# Neural-network predictions for known or invented materials (not simulated directly)

[ML-r2SCAN+rVV10] Cs4Ti2Mn3Hg3Te12 (space group Pmc2_1): G = 9.6 GPa